* Ag₂ZnGeSe₂S₂ (Pmn2₁, no. 31): ML-HSE06+D3 ΔE_f -0.4 eV/atom
* HfTiSb (Pnma, no. 62), (102) surface: ML-r2SCAN vacuum work function 3.9 eV
* Ba₂Mg₃Mn₄Te₃Se₆ (Pnma, no. 62), (201) surface, from the bulk band edges: ML-r2SCAN E_vac − E_VBM 4.9 eV
* VNi₅Al₂ (I4/mmm, no. 139), (001) surface: ML-r2SCAN vacuum work function 4.3 eV
* NiSi(001) (Pnma)/6H SiC(10-10) stack: ML-r²SCAN+rVV10 with HSE06 band edges (remark: this method failed a lab check) barrier height Φ_Bn 1.6 eV
* melt-quenched amorphous Se₀.₄₉S₀.₃₁Ge₀.₁₂Sb₀.₀₈: ML-HSE06 (remark: a learned potential made the glass) estimated gap without tail states 2.3 eV
* Fe₂Ni₅Pd₂ (C2/m, no. 12): ML-r2SCAN estimated band gap 0.0 eV
* SrCa2MgSi2O8 (P-3), Li on Ca's site, in the growth that favours it most: ML-r²SCAN with HSE06 band edges (remark: further charges may be stable) ΔH_f (E_F = E_VBM + E_g/2) -0.2 eV